Machine-learning estimates, not calculations

ML-predicted HSE06 run on α-Al₂O₃, germanium dopant on an aluminum site paired with a silicon dopant on an oxygen site (Ge_Al–Si_O) (remark: shallow levels aren't counted) finished: transition level ε(+5/+3) measured from the VBM = 1.7 eV
ML-HSE06 run on low quartz (SiO₂), barium dopant on a silicon site paired with a zirconium dopant on a silicon site (Ba_Si–Zr_Si) (remark: shallow levels aren't counted) finished: transition level ε(-1/-2) measured from the VBM = 3.63 eV